Q: What does ML-r²SCAN+rVV10 with HSE06 band edges give for P213 RhSi(100) on Pnma BaCl2(001) (remark: this method failed a lab check)?
A: The E_c − E_F at the interface is 2.62 eV.

Q: What does ML-r2SCAN give for CdZnTe2(110) with an Y overlayer?
A: The interface energy E_int is -2.14 J m⁻².

Q: What does ML-r2SCAN give for LiY4Sc3 (space group R-3m, rhombohedral)?
A: The K_0 is 40.9 GPa.

Q: What does ML-HSE06 give for an Y_Cd center in Ag2CdGeTe2S2 (space group Fmm2, orthorhombic) (remark: further charges may be stable)?
A: The (+/0) level relative to the valence band maximum is 0.69 eV.

Q: What does ML-r²SCAN+rVV10 with HSE06 band edges give for Sn(100) bonded to Si3N4(0001) (α-silicon nitride structure)?
A: The E_c − E_F at the interface is 4.04 eV.

Task: estimate the ML-r²SCAN+rVV10 with HSE06 band edges result for W(110) bonded to CaO(001) (rock salt structure).
Answer: E_c − E_F at the interface 2.02 eV

Task: estimate the ML-r2SCAN result for SrPdAs (space group P6_3/mmc, hexagonal).
Answer: plasma energy 4.73 eV

Task: estimate the ML-r²SCAN+rVV10 with HSE06 band edges result for the Cu3Au(111)/single-layer PdS2 contact (remark: this method failed a lab check).
Answer: E_c − E_F at the interface 0.53 eV

Task: estimate the ML-r2SCAN result for Sc2La2N4B (space group Fd-3m, cubic).
Answer: estimated band gap 0.00 eV

Task: estimate the ML-r2SCAN result for Pb2CaUO6 (space group P2_1/c, monoclinic).
Answer: K_0 82 GPa

Q: What does ML-r²SCAN+rVV10 with HSE06 band edges give for C222_1 Y3TaO7(110) grown on R-3 MgPSe3(0001)?
A: The E_v(Y3TaO7) - E_v(MgPSe3) is -0.68 eV.

Q: What does ML-r²SCAN+rVV10 give for Sn(100) on MgB2(10−11) (aluminium diboride structure) (remark: this method failed a lab check)?
A: The ideal work of separation (W_sep) is 1.52 J m⁻².

Task: estimate the ML-r2SCAN result for ZrAgSn2 (space group P4/nmm, tetragonal).
Answer: estimated band gap 0.00 eV

Q: What does ML-r2SCAN give for Ra2NpO4 (space group I4/mmm, tetragonal)?
A: The electron effective mass is 1.37 m_e.

Task: estimate the ML model of a learned potential result for a-As66Ge34.
Answer: density 4.78 g/cm³

Task: estimate the ML-r2SCAN result for Lu2MoFe3 (space group R-3m, rhombohedral).
Answer: shear modulus μ 49.0 GPa

Task: estimate the ML-r2SCAN result for a (101)-oriented surface of PrIrSb2 (space group P4/nmm, tetragonal).
Answer: surface energy per unit area 0.80 J m⁻²

Q: What does ML-r2SCAN give for HfGa2 on GaAs(110)?
A: The interface energy E_int is 0.93 J m⁻².

Q: What does ML-r²SCAN+rVV10 with HSE06 band edges give for Pm-3m FeCo(110) on top of I4_1/amd ZrSiO4(110) (remark: this method failed a lab check)?
A: The E_c − E_F at the interface is 1.89 eV.

Task: estimate the ML-GW (G0W0@r²SCAN) result for Cs2Sr2BiAs (space group P4mm, tetragonal).
Answer: estimated band gap 1.91 eV

Q: What does ML-r2SCAN give for In2AsP(110) with an YB2 overlayer?
A: The interface energy E_int is 0.29 J m⁻².

Task: estimate the ML-r2SCAN result for LiBiZnO4 (space group Imma, orthorhombic).
Answer: estimated band gap 1.04 eV

Q: What does ML-r²SCAN+rVV10 give for the Ag(111)/single-layer SnSe contact?
A: The rigid work of separation is 0.88 J m⁻².

Task: estimate the ML-r²SCAN+rVV10 result for amorphous Ni63Hf22Al15 oxide (remark: a learned potential made the glass).
Answer: E-modulus 124 GPa